K3Tl4Te4 (Immm)
functional: ML-DFT (r2SCAN)
density: 5.76 g/cm³